Calculated results with some random noise added

compound; space group; case; theory; remark; result
bixbyite In2O3; -; Mg substituting for In; approximate HSE06; the host may rearrange around Mg_In(+1); thermodynamic +1/0 level above the valence band 0.55 eV
wurtzite AlN; -; zinc substituting for aluminum; approximate HSE06; -; E(0/-1) − E_VBM 0.95 eV
4H-SiC; P63mc; Ga on Si's site next to P on C's site; approximate HSE06; at or just beyond a band edge in HSE06; +1/0 level relative to the VBM -0.12 eV
HfSiO4; I41/amd; complex of substitutional silicon on the hafnium sublattice and silicon at a hafnium site; approximate HSE06; -; ε(+1/0) − E_V 1.34 eV